Machine-learning estimates, not calculations

Compound  Space group  Case  Theory  Result
hexagonal La2O3  P-3m1  single La vacancy immediately neighbouring Re on the La sublattice  estimated HSE06  pair binding energy (Re_La(-1) + v_La(-3) → Re_La–v_La(-4)) -0.07 eV
monoclinic HfO2  P21/c  nearest-neighbor pair of a Na interstitial and a Sr_Hf substitution  ML-predicted HSE06  binding energy associated with Sr_Hf(+1) + Na_i(+1) → Sr_Hf–Na_i(+2) 0.09 eV
cuprite Cu2O  -  Ta at a site normally held by Cu and As at a site normally held by O on neighbouring sites  estimated HSE06  binding energy (positive if they attract) (between neutral defects) 1.99 eV
beta-Ga2O3  -  F_O-Ga_i complex  ML-estimated HSE06  binding energy with pair and constituents neutral 0.32 eV
wurtzite AlN  P63mc  nearest-neighbor pair of Be in place of one Al atom and As on the N site  surrogate HSE06  binding energy of the pair in charge state +3 2.83 eV
α-Al2O3  R-3c  P_Al substitution next to Si in place of one O atom  estimated HSE06  complex binding energy for total charge -4 1.2 eV
diamond cubic Si  Fd-3m  single Pd atom replacing Si and N at a site normally held by Si on neighbouring sites  ML-estimated HSE06  charge-neutral pair binding energy 1.55 eV
monoclinic ZrO2  -  Ge_Zr-Si_Zr complex  surrogate HSE06  energy gain upon Ge_Zr(-2) + Si_Zr(0) → Ge_Zr–Si_Zr(-2) 0.57 eV
wurtzite GaN  P63mc  single C atom replacing N in the first coordination shell of one Mn atom in an interstitial position  ML-HSE06  binding energy (positive if they attract) (C_N(-1) + Mn_i(+2) → C_N–Mn_i(+1)) 1.77 eV
quartz-type GeO2  -  nearest-neighbour pair of Y on the Ge sublattice and Si on the O sublattice  ML-predicted HSE06  association energy for Si_O(+4) + Y_Ge(0) → Si_O–Y_Ge(+4) 4.73 eV
Hf0.5Zr0.5O2 in hafnia's polar orthorhombic form, with Hf and Zr in alternate (001) planes  -  Cd_Hf-V_Hf pair  ML-HSE06  defect-pair binding energy for Cd_Hf(-2) + v_Hf(0) → Cd_Hf–v_Hf(-2) 0.63 eV
InGaZnO4  P2/m  In vacancy in the first coordination shell of interstitial Ga, an ordered alloy  ML-predicted HSE06  energy lowering upon pairing, v_In(-3) + Ga_i(+3) → v_In–Ga_i(0) 5.77 eV
rutile SnO2  -  substitutional Mg on the Sn site as a nearest neighbour of interstitial Na  ML-estimated HSE06  defect-pair binding energy for Mg_Sn(-2) + Na_i(+1) → Mg_Sn–Na_i(-1) 1.34 eV
zinc-blende InP  -  Nb substituting for In paired with Nb in place of one In atom  ML-HSE06  binding energy of the 0 complex 0.33 eV
4H-SiC  P63mc  F_C substitutional defect and the Al_C substitutional defect side by side  estimated HSE06  binding energy (positive if they attract) (Al_C(0) + F_C(+3) → Al_C–F_C(+3)) 0.93 eV
zinc-blende GaAs  -  nearest-neighbor pair of interstitial K and substitutional Ba on the Ga sublattice  surrogate HSE06  binding energy (positive if they attract) (between neutral defects) 1.54 eV
zinc-blende ZnS  -  nearest-neighbor pair of arsenic substituting for sulfur and silver substituting for zinc  ML-predicted HSE06  neutral binding energy 0.79 eV
cubic CaF2  -  Sr-on-Ca substitution in the first coordination shell of P at a site normally held by F  ML-estimated HSE06  binding energy (positive if they attract) (P_F(-1) + Sr_Ca(0) → P_F–Sr_Ca(-1)) 0.36 eV
diamond  -  F on the C site paired with a Zn atom occupying a C site  ML-estimated HSE06  energy lowering upon pairing, F_C(+2) + Zn_C(0) → F_C–Zn_C(+2) 5.05 eV
2H-WS2  P63/mmc  Ge_W substitution next to Ta in place of one W atom  estimated HSE06  binding energy (Fermi level at the valence band's top) -0.07 eV
zircon-type ZrSiO4  -  Y on the Zr site paired with substitutional Zn on the Si sublattice  ML-HSE06  binding energy (positive if they attract) (Y_Zr(-1) + Zn_Si(0) → Y_Zr–Zn_Si(-1)) 0.26 eV
α-quartz SiO2  -  Na at a site normally held by Si directly beside substitutional C on the O site  ML-estimated HSE06  complex binding energy with E_F at the valence band's top 7.25 eV
bixbyite In2O3  Ia-3  Al atom occupying an In site paired with a Mo atom occupying an In site  ML-estimated HSE06  stabilization energy of the pair in Al_In(0) + Mo_In(+3) → Al_In–Mo_In(+3) 0.2 eV
bulk hexagonal BN  -  one Mg atom in place of a host B atom adjacent to a vacant B site  ML-predicted HSE06  binding energy (positive if they attract) (Fermi level at the valence band's top) 4 eV